| crystal | space group | theory | remark | result |
|---|---|---|---|---|
| amorphous Ca30Si16Zr54 | - | ML-DFT (r2SCAN) | a learned potential made the glass | density 4.07 g/cm^3 |
| interface between Cd3Sn and a-HfO2 | - | ML-DFT (r2SCAN) | a learned potential made the glass; this method failed a lab check | effective workfunction Φ_eff 3.99 eV |
| Sr3P2O8(01-12) covered by Sb2Te3(0001) | - | ML-r2SCAN+rVV10 with HSE06 band edges | - | valence band offset (Sb2Te3 relative to Sr3P2O8) 2.75 eV |
| NaRuO3 | R-3c | ML-hybrid DFT (HSE06) | - | predicted VBM–CBM gap 1.42 eV |